Machine-learning estimates, not calculations

monoclinic HfO2 (P21/c), nearest-neighbour pair of the Ni_i defect and a single N interstitial by estimated HSE06 -> fixed-charge binding energy (q = -3) 0.75 eV
θ-Al2O3, copper atom occupying an aluminum site paired with phosphorus substituting for aluminum by surrogate HSE06 -> pair binding energy at total charge +1 1.31 eV
diamond-cubic Ge (Fd-3m), nearest-neighbour pair of one C atom in an interstitial position and one F atom in an interstitial position by ML-estimated HSE06 -> binding energy (positive if they attract) (Fermi level at the conduction band's bottom) 0.88 eV
wurtzite GaN, single Ga interstitial next to Br at a site normally held by N by ML-HSE06 -> binding energy (positive if they attract) (Br_N(0) + Ga_i(+1) → Br_N–Ga_i(+1)) 0.48 eV
zinc-blende InP (F-43m), nearest-neighbor pair of Zr in place of one In atom and a Be_In substitution by estimated HSE06 -> binding energy at E_F = the valence band's top 0.28 eV
4H-SiC (P63mc), B on Si's site next to Se on Si's site by ML-HSE06 -> energy released by the reaction B_Si(-1) + Se_Si(+1) → B_Si–Se_Si(0) 0.66 eV
crystalline InGaZnO4, with Ga and Zn ordered in rows, Si_Ga-V_Ga pair by ML-HSE06 -> defect-pair binding energy for Si_Ga(+1) + v_Ga(-3) → Si_Ga–v_Ga(-2) 1.39 eV
β-Ga2O3 (C2/m), Ge replacing a Ga atom next to an extra, interstitial Ga atom by ML-estimated HSE06 -> binding energy (positive if they attract) (between neutral defects) 0.22 eV
diamond cubic Si (Fd-3m), nearest-neighbor pair of palladium replacing a silicon atom and carbon replacing a silicon atom by ML-HSE06 -> binding energy (Fermi level at the conduction band's bottom) 0.52 eV
α-quartz SiO2 (P3221), As on Si's site next to Hf on Si's site by ML-estimated HSE06 -> binding energy for E_F pinned at the valence band's top 0.26 eV